These calculated values have been blurred a little, so none is exact

Q: What does approximate HSE06 give for Au at a Si site paired with a Ge atom occupying a Si site in silicon?
A: The ε(0/-1) − E_V is 0.4 eV.

Q: What does approximate HSE06 give for the C_Al-Ti_Al pair in sapphire (Al2O3) (remark: C_Al–Ti_Al(-1) has rearranged away from the named sites)?
A: The binding energy (positive if they attract) (C_Al(-1) + Ti_Al(0) → C_Al–Ti_Al(-1)) is 1.05 eV.